These calculated values have been blurred a little, so none is exact.

For the Eb (energy cost of separating the pair) for neutral pair from neutral constituents for B on Si's site next to interstitial H in 3C-SiC (F-43m), the approximate DFT-HSE06 value is 3.94 eV.
Approximate DFT-HSE06 Eb (energy cost of separating the pair) for neutral pair from neutral constituents for the (H_i–v_As) defect complex in zinc-blende aluminum arsenide (#216): 2.62 eV.
The approximate DFT-HSE06 value of the Eb (energy cost of separating the pair) for neutral pair from neutral constituents for the (v_S–P_S) defect complex in 2H-molybdenum disulfide is 0.91 eV.
For the (Ga_Al–Be_Al) defect complex in wurtzite aluminum nitride (#186), the approximate DFT-HSE06 Eb (energy cost of separating the pair) for neutral pair from neutral constituents is 0.20 eV.
For the Eb (energy cost of separating the pair) for neutral pair from neutral constituents of the (F_i–P_C) defect complex in 4H-silicon carbide, approximate DFT-HSE06 yields 3.3 eV.
For reference, the approximate DFT-HSE06 Eb (energy cost of separating the pair) for neutral pair from neutral constituents for Zr on Hf's site next to a vacancy of Hf in monoclinic HfO2 (P21/c) (remark: the host may rearrange around Zr_Hf–v_Hf(0); the host may rearrange around v_Hf(0)) is about -0.12 eV.
The value we adopt for the approximate DFT-HSE06 Eb (energy cost of separating the pair) for neutral pair from neutral constituents of the (F_i–P_N) defect complex in wurtzite gallium nitride (#186) (remark: F_i can rearrange into a lower defect) is 0.34 eV.
Applied to a vacancy of O next to interstitial H in rutile GeO2 (P42/mnm) (remark: the atom fills the vacancy), approximate DFT-HSE06 gives the Eb (energy cost of separating the pair) for neutral pair from neutral constituents as 1.8 eV.
Approximate DFT-HSE06 puts the Eb (energy cost of separating the pair) for neutral pair from neutral constituents for the (v_O–Mg_Ga) defect complex in beta-gallium oxide at about 1.90 eV.
